# Neural-network predictions for real and hypothetical materials

## NFeRhAu (F-43m)
ML-r2SCAN results
bulk modulus: 205 GPa

## LiTlZnS2 (I-4m2)
ML-r2SCAN results
estimated band-gap energy: 2.07 eV

## Os2TiZn(0001) surface (P-3m1)
ML-r2SCAN results
surface energy: 1.52 J/m^2

## Li2Se2 (R-3m)
ML-r2SCAN results
isotopically pure average lattice thermal conductivity at 300 K (r2SCAN, BTE): 1.87 W m-1 K-1

## La2SnO(10-12) surface (P3121)
ML-r2SCAN results
surface energy: 0.77 J/m^2

## a-Si27Ga13Te49Se11
ML-r2SCAN+D3 results
remark: a learned potential made the glass
estimated band gap (tail states excluded): 1.45 eV

## amorphous Sn71Si14Zn8In7 oxide
ML-r2SCAN+rVV10 results
remark: a learned potential made the glass
density: 5.96 g/cm^3

## NaNbO3/LaGaO3 heterostructure on a (001) La0.5Bi0.5ScO3 substrate
an ML model of a dielectric-dependent hybrid + spin-orbit coupling results
remark: this method failed a lab check
conduction band step from NaNbO3 to LaGaO3: 2.10 eV

## amorphous Mo69Ni31 alloy
ML-r2SCAN results
remark: a learned potential made the glass
energy of formation: 0.23 eV atom⁻¹

## a-Ge0.83Mg0.17O0.953N0.584
ML-HSE06 results
remark: a learned potential made the glass
estimated bandgap energy with band tails included: 3.44 eV

## Tl2Rh2US6 (C2/m)
ML-r2SCAN+rVV10 results
hole effective mass: 5.8 m_0

## a-P32Se68
ML-r2SCAN+rVV10 results
remark: a learned potential made the glass
density: 3.76 g/cm^3

## Ti2MnTe2Pt (P-3m1)
ML-r2SCAN results
G: 29.3 GPa

## a-Sb9La77Se14
ML-r2SCAN+rVV10 results
remark: a learned potential made the glass
density: 6.12 g/cm^3

## Mn4GeSe8 (Fdd2)
ML-r2SCAN results
estimated band-gap energy: 0.00 eV

## PtTi2O6 (P-31m)
ML-r2SCAN results
electronic part of the relative permittivity (ε_el): 8.3

## CdGe2I6(0001) surface (R-3)
ML-r2SCAN+rVV10 results
surface energy: 0.12 J/m^2

## Mn3Si7Ag6Pd4Au5 (P4mm)
ML-r2SCAN results
estimated band-gap energy: 0.00 eV

## Lu3Ti/ZrO2
ML-r2SCAN results
remark: a learned potential made the glass
rigid work of separation: 4.90 J/m^2

## a-As35Sb13Ga29S23
ML-r2SCAN with HSE06's shift results
remark: a learned potential made the glass; this method failed a lab check
estimated band gap energy by the Tauc method: 0.85 eV

## Co14Zn (P42/mnm)
ML-r2SCAN results
E_f: 0.04 eV atom⁻¹

## monolayer ZrNCl on 1T-TaSe2
ML-r2SCAN+rVV10 with HSE06 band edges results
remark: this method failed a lab check
Schottky barrier Φ_n: 0.43 eV

## C10H10Cl2N6O (P-1)
ML-r2SCAN+rVV10 results
hole effective mass: 8.3 m_0

## Zr3GeB(130) surface (Cmcm)
ML-RPBE results
RPBE adsorption energy of O: -2.94 eV